Estimated by a model fitted to DFT

We ran ML-r²SCAN on diffusion of the Cl_N-V_N complex in GaN (triply positive) and found that its migration barrier is 3.88 eV.

We ran ML-estimated HSE06 on a pair made of a C interstitial and substitutional F on the C site (C_i–F_C) in 4H-SiC and found that its pair binding energy (> 0 is attractive) for (F_C-C_i)^2+ from F_C^+ + C_i^+ is 2.88 eV.